Surrogate-model predictions

We ran estimated hybrid DFT (HSE06) on a pair made of a niobium atom occupying a gallium lattice site and a manganese atom occupying a gallium lattice site (Nb_Ga–Mn_Ga) in alpha-gallium nitride and found that its binding energy of the complex for Mn_Ga^{-1} + Nb_Ga^{+2} -> (Mn_Ga-Nb_Ga)^{+1} (> 0 is attractive) is 1.23 eV. We ran ML-hybrid DFT (HSE06) on a pair made of a hafnium vacancy and a boron atom occupying a hafnium lattice site (V_Hf–B_Hf) in ferroelectric orthorhombic hafnium oxide and found that its binding energy of the complex for B_Hf^{-1} + V_Hf^{-2} -> (B_Hf-V_Hf)^{-3} (> 0 is attractive) is 0.86 eV. When a pair made of sodium at an interstitial site and hydrogen at an interstitial site (Na_i–H_i) in alpha-alumina (space group #167) is calculated with ML-hybrid DFT (HSE06), the binding energy of the complex for p-type limit, EF = Ev (> 0 is attractive) is -0.12 eV.